# Estimates from a network trained on simulations for known or invented materials (not calculations)

Q: What does ML-DFT-r2SCAN give for Hf3Ge2/α-Ga2O3 (0001)?
A: The interface energy E_int is -3.51 J m-2.

Q: What does ML-DFT-r2SCAN give for TaSn2/Ge (001)?
A: The interface energy E_int is 0.87 J m-2.